Estimated by a model fitted to DFT

Crystal, Functional, Remark, Result
Pnma ZrPtGe(100) on P-6m2 MoP(0001), estimated r2SCAN+rVV10, -, work of separation (WoS) 4.12 J m-2
hexagonal NbN (101̄0) on a hexagonal perovskite Ba₅Ta₄O₁₅ (0001) substrate, estimated r2SCAN+rVV10, this method failed a lab check: work of separation, work of separation (WoS) 0.55 J m-2
orthorhombic FeAl₃Si₂ (100) on a rutile RuO₂ (100) substrate, estimated r2SCAN+rVV10, -, work of separation (WoS) 3.18 J m-2
tetragonal WSi₂ (110) on a hexagonal ZnS (0001)A [4H polytype] substrate, estimated r2SCAN+rVV10, this method failed a lab check: work of separation, work of separation (WoS) 1.43 J m-2
α-Al (111) on a cubic TiW (100) [bcc (100)] substrate, estimated r2SCAN+rVV10, -, work of separation (WoS) 3.65 J m-2
I4/m Nb21S8(110) on Fm-3m Cu(100), estimated r2SCAN+rVV10, -, work of separation (WoS) 3.44 J m-2
SrMoO₃ (110) (cubic perovskite type)/Ga (010) interface, estimated r2SCAN+rVV10, "this method has passed no lab check, and failed one on pairs that react", interfacial cleavage energy 1.41 J m-2
orthorhombic Fe₃Al₂Si₄ (001) on a monoclinic Nb₆C₅ (111̄) substrate, estimated r2SCAN+rVV10, -, work of separation (WoS) 4.07 J m-2
Cmcm ScSi(010) on R-3m HgIn(01-12), estimated r2SCAN+rVV10, -, work of separation (WoS) 1.6 J m-2
Pm-3m ThTe(110) on Pm-3n Nb3Au(110), estimated r2SCAN+rVV10, -, work of separation (WoS) 2.77 J m-2
rhombohedral Sb (0001) on a β-WP₂ (111) substrate, estimated r2SCAN+rVV10, -, work of separation (WoS) 0.94 J m-2
C-type Lu₂O₃ (100) on a cubic SrO (100) substrate, estimated r2SCAN+rVV10, -, work of separation (WoS) 1.2 J m-2
cubic RbAu (110) on a tetragonal ZnGa₂Te₄ (100) substrate, estimated r2SCAN+rVV10, -, work of separation (WoS) 0.45 J m-2
Si₂N₂O (110) (sinoite type)/Cd (0001) interface, estimated r2SCAN+rVV10, this method failed its lab check, interfacial cleavage energy 0.91 J m-2
TaN (101̄0) [P6̄m2] on a cubic Co₂MnGa (110) substrate, estimated r2SCAN+rVV10, -, work of separation (WoS) 2.64 J m-2
rhombohedral Y₂C (101̄4) on a tetragonal Hf₃Ge₂ (100) substrate, estimated r2SCAN+rVV10, -, work of separation (WoS) 2.44 J m-2
C2/m Sr2Ru3O10(10-1) on P4/mmm FePd(001), estimated r2SCAN+rVV10, -, work of separation (WoS) 5.11 J m-2
cubic Li₂Se (111) on an orthorhombic Sn₂S₃ (101) substrate, estimated r2SCAN+rVV10, -, work of separation (WoS) 0.21 J m-2
Pm-3m VIr3(111) on P63/mmc Tb(10-10), estimated r2SCAN+rVV10, -, work of separation (WoS) 4.14 J m-2
rutile RuO₂ (100) on a cubic TiN (100) substrate, estimated r2SCAN+rVV10, -, work of separation (WoS) 2.67 J m-2
I4/mcm Ta2B(101) on P63/mmc MoSe2(0001), estimated r2SCAN+rVV10, this method failed a lab check: work of separation, work of separation (WoS) 1.41 J m-2
Pnma PtSi(100) on P63/mmc PtSn(10-11), estimated r2SCAN+rVV10, -, work of separation (WoS) 2.6 J m-2
Fd-3m Ge(100) on P4/nmm LaOF(001), estimated r2SCAN+rVV10, -, work of separation (WoS) 0.89 J m-2
I4/mmm Rb2CaH4(001) on F-43m InAs(100), estimated r2SCAN+rVV10, -, work of separation (WoS) 0.54 J m-2